Neural-network predictions for materials that may not exist (not first-principles results)

Calculations on InAs0.25P0.75/ZnTe on MgSe(001) with ML-HSE06 + spin-orbit coupling (remark: this method failed a lab check) yield a conduction band offset Ec(ZnTe) − Ec(InAs₀.₂₅P₀.₇₅) of 1.22 eV.
Calculations on the LaScO₃/PbZrO₃ heterojunction on a (001) PbHf₀.₅Ge₀.₅O₃ substrate with an ML model of a dielectric-dependent hybrid + spin-orbit coupling (remark: this method failed a lab check) yield a conduction band offset Ec(PbZrO₃) − Ec(LaScO₃) of -1.97 eV.
Calculations on C10H12N2NiO6S2 (space group P-1) with ML-r2SCAN+rVV10 yield an average electron effective mass of 7.0 m_e.
With ML-DFT-r2SCAN, we obtain for MgPd₂La₁₀ (space group Cmmm) a Drude plasma frequency of 2.23 eV.